{"formula": "SnCa2O4(021)", "sg": "Pbam", "case": "from the bulk band edges", "xc": "ML-HSE06", "ionization potential [eV]": 6.16}
{"formula": "NiSi2(111)–single-layer TiS3 interface", "xc": "ML-r²SCAN+rVV10 with HSE06 band edges", "remark": "this method failed a lab check", "n-type SBH [eV]": 0.21}